Estimates for ideal, clean interfaces

Task: estimate the ML-predicted r2SCAN+rVV10 result for L12 VRh3(111) on top of cubic ZnS(110) (remark: this method failed a lab check: work of separation).
Answer: work of interfacial separation 1.93 J/m^2

Q: What does ML-predicted r2SCAN+rVV10 give for cubic ThN(100) on top of NaCl-type ThSe(100)?
A: The work of interfacial separation is 1.25 J/m^2.

Q: What does ML-predicted r2SCAN+rVV10 give for monoclinic TaSb2(20-1) on top of B2 TmTl(110)?
A: The work of interfacial separation is 1.79 J/m^2.

Q: What does ML-predicted r2SCAN+rVV10 give for I4/mmm NbGa3(101) on P-3m1 Sb2Te(0001)?
A: The work of interfacial separation is 1.09 J/m^2.